None of the values below was calculated or measured; each is a machine-learned estimate of what the named method would yield. Some random noise has been added.

Modelling Ti₂AlN on Si(110) with the aluminum interstitial at the interface (remark: an idealized interface) with ML-r2SCAN meta-GGA, one finds that the dopant segregation energy (positive if the dopant prefers the semiconductor interior to every interface site) is -3.07 eV.
Note that the ML-r2SCAN meta-GGA interfacial work of separation for a film of Fe(110) on La-ended La₂SiO₅(010) (X1 oxyorthosilicate structure) with nitrogen at a dose of 4.8e14 cm^-2 at the interface (remark: not checked against measurements) is 0.94 J/m².
The segregation energy (dopant energy at the best interface site minus that inside the semiconductor) obtained with ML-r2SCAN meta-GGA for an interface between Zr₂Ag and Si(100) containing the Na_i defect (remark: an idealized interface) is -2.11 eV.
For the Ti₅Si₃/Ge(100) heterointerface hosting one copper atom in an interstitial position (remark: an idealized interface), the solute segregation energy (energy with the dopant at its preferred interface site less that with it in the semiconductor) expected from ML-r2SCAN meta-GGA is -2.2 eV.
